Output of a DFT surrogate for possibly hypothetical materials (not calculations).

With ML-r2SCAN+rVV10, we obtain for a-P23.5In7O69.4 (remark: a learned potential made the glass) an E_form of -2.27 eV atom⁻¹.
Calculations on a-Ta20.5Pb14.2O65.3 with ML-r2SCAN+rVV10 (remark: a learned potential made the glass) yield an E_form of -2.56 eV atom⁻¹.
Calculations on iron-hafnium-copper-boron amorphous alloy (63 at.% Fe, 9 at.% Hf, 9 at.% Cu and 19 at.% B) with ML-r2SCAN (remark: a learned potential made the glass) yield an E_form of 0.01 eV atom⁻¹.
With ML-r2SCAN+rVV10, we obtain for a-Al22.3Zr7.8Ta7.1O55.3N7.5 (remark: a learned potential made the glass) an E_form of -3.03 eV atom⁻¹.